Surrogate-model predictions for known or invented materials (not first-principles results)

[ML-r2SCAN with HSE06 band edges] orthorhombic perovskite YCoO₃, vanadium replacing Co (remark: further charges may be stable): donor level (+/0) above E_v = 2.4 eV